# Neural-network predictions for real and hypothetical materials (not first-principles results)

When a Re(0001)/Zr-terminated SrZrO$_{3}$(010) (orthorhombic perovskite type) stack is calculated with ML-r2SCAN+rVV10 (remark: this method failed a lab check), the work of separation W$_{sep}$ is 1.59 J/m2.